Estimated by a model fitted to DFT

lead(001)/Al-terminated 211 MAX-type Ti₂AlC(0001) interface by surrogate r²SCAN+rVV10 (remark: this method has passed no lab check, and failed one on pairs that react) -> work of interfacial separation per unit area 1.16 J/m^2
zirconium monotelluride (112̄0) grown on scandium monogermanide (001) by surrogate r²SCAN+rVV10 -> interface separation energy 1.45 J/m^2
lead(100) grown on LuIr₂(100) by surrogate r²SCAN+rVV10 -> interface separation energy 2.22 J/m^2
ruthenium(101̄1) grown on tantalum arsenide (103) by surrogate r²SCAN+rVV10 -> interface separation energy 3.84 J/m^2
Zr₃AlN(001) grown on niobium phosphide (101) by surrogate r²SCAN+rVV10 -> interface separation energy 4.75 J/m^2
palladium monogermanide (111) grown on hafnium ditelluride (0001) by surrogate r²SCAN+rVV10 -> interface separation energy 0.9 J/m^2
I4/mcm V5Si3(100) on I4/mmm NbGa3(101) by surrogate r²SCAN+rVV10 -> interface separation energy 3.9 J/m^2
V₈N(100) grown on trigonal lanthanum oxide (011̄1) by surrogate r²SCAN+rVV10 (remark: this method failed a lab check: work of separation) -> interface separation energy 1.69 J/m^2
titanium trialuminide (001) grown on calcium(111) by surrogate r²SCAN+rVV10 -> interface separation energy 1.89 J/m^2
divanadium carbide (111) grown on Ag₃Sn(001) by surrogate r²SCAN+rVV10 -> interface separation energy 2.77 J/m^2
NdGa₂(0001) grown on bismuth telluride (0001) by surrogate r²SCAN+rVV10 (remark: this method failed a lab check: work of separation) -> interface separation energy 1.75 J/m^2
MgPd(111) grown on PtSn₂(111) by surrogate r²SCAN+rVV10 -> interface separation energy 2.51 J/m^2
scandium monogermanide (010) grown on iron(100) by surrogate r²SCAN+rVV10 -> interface separation energy 3.06 J/m^2
CoSn(0001) grown on NdZn(111) by surrogate r²SCAN+rVV10 -> interface separation energy 3.31 J/m^2
tungsten mononitride (0001) grown on bismuth triiodide (011̄2) by surrogate r²SCAN+rVV10 (remark: this method failed a lab check: work of separation) -> interface separation energy 1.43 J/m^2
FeNi(100) grown on sodium chloride (100) by surrogate r²SCAN+rVV10 (remark: this method failed a lab check: work of separation) -> interface separation energy 0.49 J/m^2